Zn₅Pd₃ in No. 139
functional: ML-r2SCAN meta-GGA
plasma frequency ω_p: 6.8 eV

Au₁₃Cu₃ in No. 38
functional: ML-r2SCAN meta-GGA
plasma frequency ω_p: 7.5 eV

Nb2RhPtGa2 in P-6m2
functional: ML-r2SCAN meta-GGA
plasma frequency ω_p: 4.6 eV

Pt₂₈CuGa₂Nb₃Y₆ in No. 123
functional: ML-r2SCAN meta-GGA
plasma frequency ω_p: 2.6 eV

Cu₄Fe₉Mn₉Sr₂ in No. 141
functional: ML-r2SCAN meta-GGA
plasma frequency ω_p: 1.9 eV

Sr2CuPt3Ge4 in P-4m2
functional: ML-r2SCAN meta-GGA
plasma frequency ω_p: 4.8 eV

Sc4C2Sn in R-3m
functional: ML-r2SCAN meta-GGA
plasma frequency ω_p: 3.3 eV

CuNi₄La₂As₃ in No. 115
functional: ML-r2SCAN meta-GGA
plasma frequency ω_p: 3.2 eV

YScVSiRh in No. 164
functional: ML-r2SCAN meta-GGA
plasma frequency ω_p: 2.3 eV

Ru₂VNb₃ in No. 115
functional: ML-r2SCAN meta-GGA
plasma frequency ω_p: 4.2 eV

Y₄Lu₂Li₂N₇ in No. 166
functional: ML-r2SCAN meta-GGA
plasma frequency ω_p: 2.1 eV

Cu₇Zr₇GdP₁₅ in No. 62
functional: ML-r2SCAN meta-GGA
plasma frequency ω_p: 2.5 eV

Pt₂PdIn₄Ba₁₈ in No. 12
functional: ML-r2SCAN meta-GGA
plasma frequency ω_p: 1.3 eV

Ba2Sr3Ca4 in C2/m
functional: ML-r2SCAN meta-GGA
plasma frequency ω_p: 1.8 eV

Mo2CuZn2Ge in C2/m
functional: ML-r2SCAN meta-GGA
plasma frequency ω_p: 3.3 eV

InPd₃Mg₂La₃ in No. 38
functional: ML-r2SCAN meta-GGA
plasma frequency ω_p: 3.1 eV

ScTeGa₄ in No. 71
functional: ML-r2SCAN meta-GGA
plasma frequency ω_p: 4.9 eV

Si₄ZnGa in No. 123
functional: ML-r2SCAN meta-GGA
plasma frequency ω_p: 5.2 eV

Li2La3Al6Fe9Ru2 in P-3m1
functional: ML-r2SCAN meta-GGA
plasma frequency ω_p: 2.1 eV

gold monoselenide in No. 12
functional: ML-r2SCAN+rVV10, from the Fermi surface
mean plasma frequency: 2.4 eV

Ga₃RuPd₄Y₂ in No. 115
functional: ML-r2SCAN meta-GGA
plasma frequency ω_p: 3.3 eV

NiCu₃Ga₃Al₃Zr₂ in No. 119
functional: ML-r2SCAN meta-GGA
plasma frequency ω_p: 3.6 eV

AlIr₃Hf₂ in No. 194
functional: ML-r2SCAN meta-GGA
plasma frequency ω_p: 3.5 eV

SrIr2Cu3 in Cmcm
functional: ML-r2SCAN meta-GGA
plasma frequency ω_p: 3.0 eV

BiZn₃Pd₄Sr₂ in No. 115
functional: ML-r2SCAN meta-GGA
plasma frequency ω_p: 4.0 eV

SnWNb₆ in No. 200
functional: ML-r2SCAN meta-GGA
plasma frequency ω_p: 2.8 eV

RuTa₃Th₄Si₄ in No. 115
functional: ML-r2SCAN meta-GGA
plasma frequency ω_p: 2.8 eV

Zr₇HfN₈O₂ in No. 12
functional: ML-r2SCAN meta-GGA
plasma frequency ω_p: 4.5 eV

SnNi₂Ga₁₃MgYSr₂ in No. 160
functional: ML-r2SCAN meta-GGA
plasma frequency ω_p: 4.0 eV

Zn₁₅Ti₃Y₁₈Eu in No. 8
functional: ML-r2SCAN meta-GGA
plasma frequency ω_p: 1.6 eV

Zn₇PdLa₂ in No. 115
functional: ML-r2SCAN meta-GGA
plasma frequency ω_p: 4.3 eV

Nb₄TaS₄ in No. 87
functional: ML-r2SCAN+rVV10
plasma frequency ω_p: 3.2 eV